Rh2GaGe [P21], (100) surface; ML-RPBE; DFT-RPBE adsorption energy E_ads of O: 1.02 eV
Sr3Mg2Rh5 [Ama2], (001) face; ML-RPBE; *OH adsorption energy ΔE from RPBE: -1.20 eV
CoMnTe2 [P-3m1], (01-11) face; ML-RPBE; DFT-RPBE adsorption energy E_ads of H: 0.35 eV
Ta14Ni7Te36 [Pmma], (112) face; an ML model of the study of adsorption in HSE06 (starting from r2SCAN's structures); E_ads of HCOO (HSE06): -1.76 eV
NiCu2Au [P4/mmm], (111) face; ML-r2SCAN meta-GGA; meta-GGA (r2SCAN) adsorption energy for *F: -0.27 eV
MgMn2Pt9 [P4/mmm], (112) surface; ML-RPBE; DFT-RPBE adsorption energy E_ads of Cl: -0.82 eV
ZnSc4N3 [P63/mmc], (10-10) surface; ML-r2SCAN meta-GGA; meta-GGA (r2SCAN) adsorption energy for *H: -1.00 eV
Nb6GaSb [Pm-3], (100) surface; ML-r2SCAN meta-GGA; meta-GGA (r2SCAN) adsorption energy for *H: -1.04 eV
ReTi31Si8B12 [Pm], (001) face; ML-RPBE; *NH adsorption energy ΔE from RPBE: -1.86 eV
Ti2HfN3 [I4/mmm], (001) face; ML-RPBE; *CO adsorption energy ΔE from RPBE: -0.52 eV
TiNb11B12W2 [P-6m2], (10-11) face; ML-r2SCAN meta-GGA; NH3 adsorption energy (r2SCAN): -1.40 eV
CaBiBO4 [Cm], (11-1) face; an ML model of the study of adsorption in HSE06+D4 (starting from r2SCAN's structures); ΔE_ads of H (HSE06-D4): 0.32 eV